ML estimates for materials that may not exist (not simulated directly):

[ML-r2SCAN] orthorhombic Ni₂FeRe (Pmmm): imaginary part of the interband dielectric function at 1.5 eV = 39.0
[ML-r2SCAN + SOC] CsNaZrI6 (P-31c): VB spin splitting = 0.00 meV
[ML-r2SCAN+U] cubic Cu₃Sb₃AsO₆F₆ (I23), 300 K: lattice thermal conductivity of a polycrystal with 100 nm grains = 1.18 W/(m K)
[ML-r2SCAN] triclinic SnBa₂N₃ (P1̄): frequency of the strongest IR mode = 517 1/cm
[ML-r2SCAN+rVV10] cubic Ta₄InTe₈ (F4̄3m): reflectance trough wavelength = 513 nm
[ML-r2SCAN] orthorhombic CuCsTe₄ (P2₁2₁2₁): phonon zero-point energy EZP = 16.9 meV per atom
[ML-r2SCAN+rVV10 shifted to the HSE06 gap] monoclinic SnMn₁₆P₄O₂₈ (P2₁): zero-frequency electronic refractive index = 1.92
[ML-r2SCAN] rhombohedral BaGe₂O₅ (R3), 300 K: 90% thermal conductivity accumulation frequency = 210 1/cm